Properties predicted by machine learning for real and hypothetical materials (not first-principles results):

Q: What does ML-r²SCAN with HSE06 band edges give for a F atom occupying an O lattice site (FO) in calcium molybdenum oxide (CaMoO$_4$) [I4$_1$/a, #88] (growth conditions most conducive to defect formation) (remark: further charges may be stable)?
A: The formation energy for E$_F$ in the middle of the band gap is 0.21 eV.

Task: estimate the ML model of the study of a defect (r²SCAN+rVV10, against HSE06's band edges) result for the H interstitial (H$_\text{i}$) in GeSi$_8$C$_9$ [P6$_3$cm, #185] (remark: further charges may be stable).
Answer: E$_{form}$ (mid-gap Fermi level, growth conditions favoring the defect) 2.89 eV